crystal  symmetry  method  reflectivity at the dip [%]
Y8P3OOs4  R-3m  ML-DFT-r2SCAN  39.6